Task: estimate the ML-r2SCAN result for largely disordered ZnZr on an a-Al₂O₃ substrate (remark: a learned potential made the glass).
Answer: unrelaxed work of adhesion 3.12 J m⁻²

Task: estimate the ML-r2SCAN result for AuMo on an a-Al₂O₃ substrate (remark: a learned potential made the glass).
Answer: unrelaxed work of adhesion 0.87 J m⁻²